formula, symmetry, theory, P-wave velocity V_P [km/s]
SrCa3Al4, I4/mmm, ML-r²SCAN+rVV10, 5.55
Be2Si2AsP3, C2, ML-r²SCAN+rVV10, 8.09
NiCuO2, C2/m, ML-r2SCAN, 6.33
CaLaMn2Al, Imm2, ML-r2SCAN, 4.37
Ba3ZrNa2O9, C2, ML-r²SCAN+U, 5.05
Np2Co2In, P4/mbm, ML-r2SCAN, 3.26
H4C4N5O3, P4/mmm, ML-r2SCAN, 6.14
MoCo6Ga5, Cmmm, ML-r2SCAN, 5.72